Surrogate-model predictions

| Crystal | Case | Functional | Result |
|---|---|---|---|
| hafnon, HfSiO4 | boron on the hafnium site next to a Co_i interstitial | ML-HSE06 | binding energy (positive if they attract) (between neutral defects) 6.54 eV |
| polar orthorhombic HfO2 | S_O substitutional defect in the first coordination shell of W at a site normally held by Hf | ML-predicted HSE06 | energy released by the reaction S_O(0) + W_Hf(-3) → S_O–W_Hf(-3) 1.28 eV |